Values estimated by a neural network for real and hypothetical materials:

tetragonal In7Pt2Ce [I4/mmm, tetragonal] by ML-r²SCAN => bulk elastic modulus 81 GPa
hexagonal Mn2S [P63/mmc, hexagonal] by ML-r²SCAN+rVV10 => bulk elastic modulus 68 GPa
monoclinic ZnO2F2 [P2/c, monoclinic] by ML-r²SCAN+U+rVV10 => bulk elastic modulus 25.3 GPa
triclinic Si2NiB30As31P [P-1, triclinic] by ML-r²SCAN => bulk elastic modulus 122 GPa
orthorhombic SrTaO2N (strontium tantalum oxynitride) [Pmc21, orthorhombic] by ML-r²SCAN => bulk elastic modulus 168 GPa
orthorhombic Ga3Nb2 [Fdd2, orthorhombic] by ML-r²SCAN => bulk elastic modulus 157 GPa
monoclinic Ag2AlSc8 [C2/m, monoclinic] by ML-r²SCAN => bulk elastic modulus 68 GPa
orthorhombic Ru2NdO5 [Pnma, orthorhombic] by ML-r²SCAN => bulk elastic modulus 188 GPa
PdSnSe3 [C2/m] by ML-r²SCAN+rVV10 => bulk elastic modulus 26.1 GPa
trigonal SnWMgN4H2 [P3m1, trigonal] by ML-r²SCAN+rVV10 => bulk elastic modulus 82 GPa
monoclinic Hf4CsO7N [Cm, monoclinic] by ML-r²SCAN => bulk elastic modulus 109 GPa
rhombohedral W7V [R-3m, rhombohedral] by ML-r²SCAN => bulk elastic modulus 304 GPa